1. Sm2Ba3O6 (R-3c, #167), Y_Ba center: ML-HSE06 (remark: further charges may be stable; 4f levels left out) E(0/+1) - E_VBM 4.5 eV
2. ordered In0.875Al0.125As (F-43m, #216): ML-r²SCAN heat of formation -0.4 eV per atom